# A fitted model's guesses for possibly hypothetical materials (not simulated directly)

| Crystal | Symmetry | Functional | Remark | Result |
|---|---|---|---|---|
| B8H16HgN6S2 | C2/c | ML-DFT-HSE06 | - | estimated least direct gap with spin-orbit coupling 4.34 eV |
| ScTi2In3Mo2O13 | P-42m, no. 111 | ML-r2SCAN+U shifted to the HSE06 gap | - | refractive index at long wavelengths 2.37 |
| GaNbO4 | Cmmm, no. 65 | ML-r2SCAN+U and HSE06 | - | refractive index 2.19 |
| Cs2GeBi3 | R3m, no. 160 | ML-r2SCAN+rVV10 | - | cohesive energy 2.45 eV/atom |
| HfOS | P4/nmm, no. 129 | ML-DFT-r2SCAN | - | electronic polarisability 6.46 Å³ per formula unit |
| HfTa5N6 | C2/m, no. 12 | ML-DFT-r2SCAN | - | least unscreened plasma energy over polarisations 7.28 eV |
| SrCa3S4 | Pm-3m, no. 221 | ML-DD-r2SCANH with spin-orbit coupling | - | excess of the least direct gap over the band gap by DD-r2SCANH 0.008 eV |
| KHoS2 | R-3m, no. 166 | ML-r2SCAN and r2SCAN+rVV10 | - | electronic polarisability 12.9 Å³ per formula unit |
| YPd2Pt | P4/mmm | ML-DFT-r2SCAN | - | interband ε2 (1 eV) 4.77 |
| a-Al0.63Zr0.14Ti0.12Sr0.11O1.575 | - | ML-r2SCAN with HSE06's shift | a learned potential made the glass; this method failed a lab check | refractive index at 633 nm 1.836 |
| SrTiN2 | R-3m, no. 166 | ML-r2SCAN shifted to the HSE06 gap | - | birefringence at 589 nm 0.39 |
| Sc4GaAsTe2 | P2/m, no. 10 | ML-DFT-r2SCAN | - | hydrostatic bulk modulus 70 GPa |
| Ba2Ag13Mo13P18 | Cmcm | ML-DFT-r2SCAN | - | interband ε2 (0.75 eV) 22.9 |
| Sr2Ga2Ti | C2/m | ML-DFT-r2SCAN | - | mean sound speed 2.54 km/s |
| Ho3Zr4CrAg3Ru | P-3m1, no. 164 | ML-DFT-r2SCAN | 4f moments left out | magnon bandwidth 95 meV |
| Hf4Ir2N3 | P3121, no. 152 | ML-DFT-r2SCAN | - | elastic constant (C12) 182 GPa |
| Fe2RuHg | P42/mcm, no. 132 | ML-DFT-r2SCAN | - | spin polarisation at Fermi level -40 % |
| InGaAs (93.75% In)/Al0.125Ga0.875As0.5625Sb0.4375 heterojunction (substrate: In0.5625Ga0.4375As(001)) | - | ML-HSE06 + SOC | - | estimated first layer's gap 0.334 eV |
| La2MgPt3Ga4 | P-4m2, no. 115 | ML-DFT-r2SCAN | - | Young's modulus 82 GPa |
| Ti2NbRh3 | Cmmm | ML-DFT-r2SCAN | - | interband ε2 (5 eV) 12.7 |
| C12H8F2N2 | P21/c, no. 14 | ML-r2SCAN+rVV10 shifted to the HSE06 gap | - | direct absorption at 589 nm 0.0 per μm |
| NaIn(CN2)2 | Pbcn, no. 60 | ML-DFT-r2SCAN | - | elastic constant (C66) 26.5 GPa |
| Li2TaPN4 | I-4, no. 82 | ML-r2SCAN + SOC | - | conduction spin splitting coefficient α 0.1056 eV Å |
| K2SrPaTe4 | P2/m | ML-r2SCAN+rVV10 shifted to the HSE06 gap | - | birefringence at long wavelengths 0.155 |